# Properties predicted by machine learning for possibly hypothetical materials (not simulated directly)

With an ML model of a learned potential, we obtain for amorphous Al0.73Si0.27O1.38N0.17 a mass per unit volume of 2.8 g/cc.

Calculations on Zr23NbO48 [No. 1] with ML-hybrid DFT (HSE06) yield a predicted VBM–CBM gap of 1.8 eV.

Calculations on Ca and N on each other's sites in CaCdGe2N4 [I-4] (charge: 0) with ML-DFT (r2SCAN) yield a formation energy of a close antisite pair of 6.1 eV.

Calculations on Zn3W2O9 [P21/m] with ML-hybrid DFT (HSE06) yield a predicted VBM–CBM gap of 5.0 eV.

With ML-r2SCAN+rVV10, we obtain for HgCd2Tl2RbAs3S9 [No. 49] a CBM effective mass of 0.8 m0.

Calculations on Ti2HgBr6 [No. 12] with ML-hybrid DFT (HSE06) yield a predicted VBM–CBM gap of 1.7 eV.

Calculations on a V_N center in Zr2TeW3N56 [No. 34] with ML-DD-RSH-CAM (remark: further charges may be stable) yield a trap level Et − Ev (+1/0) of 2.0 eV.

With ML-r2SCAN+rVV10, we obtain for trigonal MgI2(0001) on cubic Ag3PO4(100) (remark: this method failed a lab check) a work of separation (WoS) of 0.4 J m-2.

Calculations on Ti with Mn in solid solution (800 K) with ML-DFT (r2SCAN) yield a ΔG_seg (bulk → GB) of -0.2 eV.

With ML-DFT (r2SCAN), we obtain for Mg7Zr [I4/mmm] a bare plasma frequency ωpl of 3.8 eV.

Calculations on Cr7S8 [No. 2] with ML-PBEsol+U (remark: without LO-TO splitting) yield a top zone-centre optical mode of 350 cm-1.

With ML-DFT (r2SCAN), we obtain for In3PtNa3O8 [No. 166] an electronic contribution to the dielectric constant from r2SCAN of 3.8.